La₃InO₆ [R3̄]; ML-r2SCAN; static relative permittivity: 15.3
amorphous Ge83Ba17 oxide; ML-r2SCAN (remark: a learned potential made the glass); static relative permittivity: 8.5
Pt2Ga5 [C2/c], (20-1) surface; ML-LDA; electron work function: 4.58 eV
C₂₈H₂₀CoCl₈O₁₂ [C2]; ML-r²SCAN+rVV10; average electron effective mass: 19.9 m_e
Sn2Sb2Te5 [P-3m1], (0001) surface; ML-r²SCAN+D4; ionization potential: 4.90 eV
PuNi₂Ga (011) [Pmma]; ML-RPBE; surface energy: 1.11 J m-2
KLiZnP₂O₇ (110) [Pmc2₁]; ML-r2SCAN; surface energy: 0.51 J m-2
NaCaMgAlS₄ [Pc]; ML-HSE06; predicted bandgap: 4.51 eV